These calculated values have been blurred a little, so none is exact.

With exchange and correlation described by approximate hybrid DFT (HSE06), the metastable ε(2+/3+) − E_v for N on O's site next to Y on Al's site in α-Al2O3 (R-3c) (remark: the host may rearrange around N_O–Y_Al(+3)) is about 1.5 eV.
For the orthorhombic CrB(010)/perovskite NdScO3(101) interface (remark: this method failed a lab check: work of separation), approximate r2SCAN+rVV10 gives the work of separation as about 3.2 J/m².
Next is IrSi on Si(001), with segregated S (remark: this method failed its lab check), where approximate r2SCAN with HSE06 band edges puts the Φ_Bn at 0.91 eV.
Applied to Be on Al's site next to Ge on Al's site in wurtzite AlN (P63mc), approximate hybrid DFT (HSE06) gives the pair binding energy (E_F at the CBM, positive = bound) as -0.17 eV.
Turning to the Ru (10-11) grain boundary with O segregated to interstitial sites 1 and 2, the approximate r2SCAN (Ansatz, on a learned potential's structure, cutoff ev: 700, mesh ang: 32) segregation energy normalized by the number of defects amounts to -2.09 eV.
For the conduction band step from Al0.625Ga0.375N to Al0.125Ga0.875N for Al0.625Ga0.375N/Al0.125Ga0.875N on AlN(0001), the approximate HSE06 with spin–orbit coupling value is -0.73 eV.
Note on beryllium substituting for aluminum paired with beryllium substituting for aluminum in 2H-aluminum nitride: ε(2−/−) − E_v with approximate PBE0 is about 2.50 eV.
With approximate r2SCAN+rVV10, the work of separation for the cubic YN(100)/TiO2(100) [P42/mnm] interface is about 1.06 J/m².
